Approximate values from a learned model (not first-principles results):

[ML-r2SCAN+rVV10] single-layer palladium disulfide in contact with graphite: work per unit area to rigidly separate the interface = 0.31 J/m^2
[ML-r2SCAN+rVV10] single-layer MoSSe (S side down) in contact with graphite: work per unit area to rigidly separate the interface = 0.33 J/m^2
[ML-r2SCAN+rVV10] single-layer hafnium disulfide in contact with zirconium silicon sulfide: work per unit area to rigidly separate the interface = 0.26 J/m^2
[ML-r2SCAN+rVV10] single-layer phosphorene in contact with titanium nitride (100): work per unit area to rigidly separate the interface = 0.93 J/m^2